At the ML-DFT-r2SCAN level, one molybdenum and one tantalum atom with their lattice sites swapped in Ti2TaMo2 (space group I4/mmm) (charge: 0) shows an antisite pair formation energy (nearby sites) of -0.10 eV.